Ac2(HPO3)3·H2O (space group C2/c), (130) surface, from the bulk band edges / ML-HSE06 hybrid DFT / valence band maximum below the vacuum level: 8.1 eV
hexagonal Ca7 Cr1 N9 Ta2 (space group P63/mcm, #193), (0001) face, from the bulk band edges / ML-r2SCAN meta-GGA / valence band maximum below the vacuum level: 2.9 eV
rhombohedral As4 Cd1 In4 S1 (space group R3m, #160), (11-20) face, from the bulk band edges / ML-r2SCAN meta-GGA / valence band maximum below the vacuum level: 5.1 eV
monoclinic O5 Ta1 V1 (space group P21/c, #14), (100) face, from the bulk band edges / ML-HSE06 hybrid DFT / valence band maximum below the vacuum level: 9.7 eV
rhombohedral P3 Re1 Si3 (space group R3m, #160), (10-14) face, from the bulk band edges / ML-r2SCAN meta-GGA / valence band maximum below the vacuum level: 5.1 eV
triclinic C10H18Cu2N4O10 (space group P-1, #2), (010) face, from the bulk band edges / ML-r2SCAN+rVV10 / valence band maximum below the vacuum level: 5.4 eV
orthorhombic scandium oxide (space group Pccn, #56), (110) face, from the bulk band edges / ML-HSE06 hybrid DFT / valence band maximum below the vacuum level: 6.9 eV
LaAuTe2 (space group Pbcm), (001) surface, from the bulk band edges / ML-HSE06 hybrid DFT / valence band maximum below the vacuum level: 5.2 eV
C6H12Br2O6P2Zn2 (space group P21/c), (011) surface, from the bulk band edges / ML-r2SCAN+rVV10 / valence band maximum below the vacuum level: 6.8 eV
trigonal La1 O6 Pb1 Sb1 (space group P-31c, #163), (10-12) face, from the bulk band edges / ML-HSE06 hybrid DFT / valence band maximum below the vacuum level: 8.1 eV
M-terbium tantalate, (010) face, from the bulk band edges / ML-HSE06 hybrid DFT (remark: 4f levels left out) / valence band maximum below the vacuum level: 8.6 eV
Cu2BeO2 (space group I41/acd), (101) surface, from the bulk band edges / ML-r2SCAN meta-GGA / valence band maximum below the vacuum level: 4.8 eV
orthorhombic Cs2HgI4·H2O (space group Pbam, #55), (010) face, from the bulk band edges / ML-HSE06 hybrid DFT / valence band maximum below the vacuum level: 5.8 eV
glaserite-type K3YbV2O8, (0001) face, from the bulk band edges / ML-r2SCAN meta-GGA / valence band maximum below the vacuum level: 5.7 eV
Rb2Sn6O13 (space group C2/m), (010) surface, from the bulk band edges / ML-HSE06 hybrid DFT / valence band maximum below the vacuum level: 7.5 eV
monoclinic As2 P2 S7 (space group P21/c, #14), (100) face, from the bulk band edges / ML-r2SCAN+rVV10 / valence band maximum below the vacuum level: 6.4 eV
triclinic Ge3 O12 Y4 (space group P-1, #2), (01-2) face, from the bulk band edges / ML-r2SCAN meta-GGA / valence band maximum below the vacuum level: 7.0 eV
CuHgF4 (space group P21/c), (21-1) surface, from the bulk band edges / ML-r2SCAN+U / valence band maximum below the vacuum level: 7.8 eV
monoclinic Ag2 Ra1 S2 Se2 Sn1 (space group C2, #5), (10-2) face, from the bulk band edges / ML-r2SCAN+rVV10 / valence band maximum below the vacuum level: 4.6 eV
triclinic Cr1 Ni2 O24 P6 V3 (space group P1, #1), (100) face, from the bulk band edges / ML-r2SCAN+U / valence band maximum below the vacuum level: 6.3 eV
monoclinic ordered Zn0.5Mg0.5S (space group P21, #4), (102) face, from the bulk band edges / ML-r2SCAN+rVV10 / valence band maximum below the vacuum level: 6.6 eV
orthorhombic Ba3 Sb4 (space group Fdd2, #43), (100) face, from the bulk band edges / ML-HSE06 hybrid DFT / valence band maximum below the vacuum level: 3.8 eV
triclinic Ba3 Ge2 Nb6 O26 Si2 (space group P-1, #2), (001) face, from the bulk band edges / ML-r2SCAN meta-GGA / valence band maximum below the vacuum level: 7.1 eV
tetragonal Ga1 In1 Te4 Tl2 (space group P4/nbm, #125), (100) face, from the bulk band edges / ML-HSE06 hybrid DFT / valence band maximum below the vacuum level: 5.5 eV
monoclinic Nb1 O5 Ra1 Tl1 (space group C2/c, #15), (110) face, from the bulk band edges / ML-HSE06 hybrid DFT / valence band maximum below the vacuum level: 6.2 eV
monoclinic Co1 Cu1 Mg1 O3 (space group P21/c, #14), (011) face, from the bulk band edges / ML-HSE06 hybrid DFT / valence band maximum below the vacuum level: 5.5 eV
Ca2Ni(BO3)2 (space group Immm), (110) surface, from the bulk band edges / ML-HSE06 hybrid DFT / valence band maximum below the vacuum level: 5.9 eV
SrSO4 (space group Cmcm), (110) surface, from the bulk band edges / ML-HSE06 hybrid DFT / valence band maximum below the vacuum level: 8.4 eV
orthorhombic Al12 Se15 Si8 (space group Pnnm, #58), (100) face, from the bulk band edges / ML-r2SCAN+rVV10 / valence band maximum below the vacuum level: 5.2 eV
tetragonal O25 Ta9 V1 (space group I-4, #82), (100) face, from the bulk band edges / ML-HSE06 hybrid DFT / valence band maximum below the vacuum level: 8.4 eV
RuSi2 (space group P6222), (10-11) surface, from the bulk band edges / ML-HSE06 hybrid DFT / valence band maximum below the vacuum level: 4.7 eV
monoclinic Mg3 Se4 Sn1 (space group C2, #5), (10-1) face, from the bulk band edges / ML-HSE06 hybrid DFT / valence band maximum below the vacuum level: 5.1 eV